Surrogate-model predictions

orthorhombic Ag₃Sn(100)/hexagonal ZrTe(112̄0) stack | ML-r²SCAN+rVV10 | work of separation 1.33 J/m²
P-3m1 Sc2C(0001) on Pm-3m CoGa(111) | ML-r²SCAN+rVV10 | work of separation 3.44 J/m²
C2/m TiO(001) on R-3m CuAlO2(01-12) | ML-r²SCAN+rVV10 (remark: this method failed a lab check: work of separation) | work of separation 1.18 J/m²
cubic YIr₂(111)/trigonal PbSb₂O₆(112̄0) stack | ML-r²SCAN+rVV10 (remark: this method failed a lab check: work of separation) | work of separation 3.67 J/m²
Pnnm FeAs2(010) on F-43m AlAs(110) | ML-r²SCAN+rVV10 | work of separation 0.82 J/m²
hexagonal Be(0001)/cubic MgAl₂O₄(100) stack | ML-r²SCAN+rVV10 (remark: this method failed a lab check: work of separation) | work of separation 1.45 J/m²
tetragonal Ti₅Te₄(110)/cubic ScPt₃(100) stack | ML-r²SCAN+rVV10 | work of separation 2.33 J/m²
cubic NdTe(100)/cubic TaC(100) stack | ML-r²SCAN+rVV10 | work of separation 1.3 J/m²